Estimated by a model fitted to DFT

| Compound | Symmetry | Case | Functional | Migration barrier [eV] |
|---|---|---|---|---|
| 3C-SiC | F-43m, cubic | Fe_i migration, triply positive | ML-HSE06 | 3.1 |
| zinc-blende BAs | F-43m, cubic | boron-vacancy-assisted migration of boron-site calcium, doubly positive | ML-estimated r2SCAN | 3.45 |